Estimated by a model fitted to DFT

Compound & System & Method & Result \\
\hline
monoclinic HfO2 & Cd dopant on a Hf site next to a F dopant on an O site (CdHf–FO) & surrogate HSE06 hybrid DFT & association energy (positive if bound) for Cd_Hf′′ + F_O• → (Cd_Hf-F_O)′ 0.99 eV \\
4H-SiC & Sr dopant on a C site next to an interstitial H atom (Sr_C–H_i) & estimated HSE06 hybrid DFT & association energy (positive if bound) for neutral defects 2.83 eV \\